## scandium boride (Sc₃B₂) (Cmmm, No. 65), (061) facet
ML-r2SCAN results
E_vac − EF: 3.30 eV

## AuIn₂/InAlAs₂(001) interface
ML-r2SCAN results
interfacial energy γ: 0.74 J m-2

## Mn₂ZnFe₂Pb₂O₁₀ (R3, No. 146)
ML-HSE06 results
predicted band-gap energy: 2.01 eV

## GaAs₁₋ₓSbₓ (x = 0.8125)–AlAs₁₋ₓSbₓ (x = 0.5) heterointerface grown on InAs(001)
ML-HSE06 + spin-orbit coupling results
remark: this method failed a lab check
valence band discontinuity ΔEv (positive if higher in GaAs₀.₁₈₇₅Sb₀.₈₁₂₅): 0.59 eV

## iron zirconium telluride (FeZr₈Te₁₅) (Pm, No. 6)
ML-r2SCAN results
bulk elastic modulus: 25.9 GPa

## manganese sulfide (Mn₃S) (Cmcm, No. 63), (112) facet
ML-RPBE results
E_ads of CH₃ (RPBE): 0.62 eV

## Si₁₋ₓGeₓ (x = 0.59375)–Si heterointerface grown on Si₀.₂₅Ge₀.₇₅(001)
ML-HSE06 + spin-orbit coupling results
remark: this method failed a lab check
valence band discontinuity ΔEv (positive if higher in Si₀.₄₀₆₂₅Ge₀.₅₉₃₇₅): 0.29 eV

## bismuth ruthenium tungsten oxide (Bi₃Ru₂WO₁₅) (C222₁, No. 20), neutral oxygen vacancy defect (VO), O-rich
ML-r2SCAN+U results
energy of formation: 0.14 eV

## BaPd(010) (Cmcm)/GeTe(11-20) (R3m) stack
ML-r2SCAN+rVV10 results
remark: this method failed a lab check
W_sep: 1.17 J m-2

## Pb-Co compound PbCo₃ (Immm, No. 71), (112) facet
ML-RPBE results
energy of chlorine adsorption with the revised Perdew–Burke–Ernzerhof (RPBE) functional: -0.84 eV

## TaTlO4 (Pna21)
ML-r2SCAN results
electron effective mass: 0.49 m0

## PaIr₃(110) (Pm-3m)/SrTiN₂(001) (P4/nmm) interface
ML-r2SCAN+rVV10 with HSE06 band edges results
remark: this method failed a lab check
n-type barrier height: 0.20 eV

## a-Si–Sb–Te (7 at.% Si, 14 at.% Sb and 79 at.% Te)
ML-r2SCAN+D3 results
remark: a learned potential made the glass
E_form: 0.06 eV/atom

## Tl3O (P-31m)
ML-r2SCAN results
resistivity ρ at 300 K: 76 μΩ cm

## a-Zr–Ga–Ge–Te (16 at.% Zr, 8 at.% Ga, 32 at.% Ge and 44 at.% Te)
ML-r2SCAN+rVV10 results
remark: a learned potential made the glass
mass per unit volume: 5.53 g/cm3

## CaC₂O₄ (Pmna, No. 53), nitrogen-on-oxygen substitution (NO)
ML-r2SCAN with HSE06 band edges results
remark: further charges may be stable
charge-state transition level (-/0) referenced to the VBM: 3.16 eV

## Hf₆C₂ON₃ (C2/m, No. 12)
ML-r2SCAN results
Drude plasma energy ħΩ_p: 5.11 eV

## Ru(11-20)/1L-WSSe (S side down)
ML-r2SCAN+rVV10 with HSE06 band edges results
remark: this method failed a lab check
n-type barrier height: 0.80 eV

## crystalline IrMo electrode on a-HfO₂, with 2 O/nm² at the interface
ML-r2SCAN results
remark: a learned potential made the glass
W_sep (unrelaxed): 2.91 J m-2

## Cd(0001)–LaOCl(001) interface
ML-r2SCAN+rVV10 with HSE06 band edges results
n-type barrier height: 1.41 eV

## barium platinum molybdenum oxide (BaPtMoO₆) (P312, No. 149)
ML-r2SCAN results
electron effective mass: 2.47 m0

## Ag(110) (Fm-3m)/ZnAl₂S₄(110) (Fd-3m) interface, lattice match 2
ML-r2SCAN+rVV10 with HSE06 band edges results
remark: this method failed a lab check
n-type barrier height: 0.92 eV

## K₄Y₄Sc₃Cu₉S₁₈ (Pmm2, No. 25)
ML-r2SCAN results
bulk elastic modulus: 61 GPa

## SrLa2CoO6 (P21)
ML-r2SCAN results
isotopically pure average lattice thermal conductivity at 300 K (r2SCAN, BTE): 2.48 W/m·K